Zr$_2$RuSi$_2$ in C2/m, no. 12 / ML-DFT (r2SCAN) / Drude plasma frequency: 2.58 eV